# Neural-network predictions for known or invented materials

At the ML-r²SCAN+rVV10 level, BaTiF6 (11-20) [R-3m] on top of SrCl2 (111) [Fm-3m] shows a minimum interfacial distance of 2.53 angstrom.
At the ML-r²SCAN+rVV10 level, GaN (100) [F-43m] on top of BaTe2 (112) [I4/mcm], fit 2 shows a minimum interfacial distance of 2.37 angstrom.
At the ML-r²SCAN+rVV10 level, Ti3InN (100) [Pm-3m] on top of Sb2Te (0001) [P-3m1] shows a minimum interfacial distance of 2.70 angstrom.
According to ML-r²SCAN+rVV10, ZrN (100) [Fm-3m] on top of BaWO4 (101) [I41/a] has a minimum interfacial distance of 2.24 angstrom.
According to ML-r²SCAN+rVV10, PtSe2 (0001) [P-3m1] on top of YCo5 (0001) [P6/mmm] has a minimum interfacial distance of 2.35 angstrom.
At the ML-r²SCAN+rVV10 level, Cmc21 Si2N2O(010) on P63/mmc Ru(0001) shows a minimum interfacial distance of 2.06 angstrom.
At the ML-r²SCAN+rVV10 level, Sr3SiO5 (110) [P4/ncc] on top of BN (110) [F-43m] shows a minimum interfacial distance of 1.40 angstrom.
According to ML-r²SCAN+rVV10, Y2BiO2 (001) [I4/mmm] on top of PtSn2 (110) [Fm-3m], fit 2 has a minimum interfacial distance of 3.05 angstrom.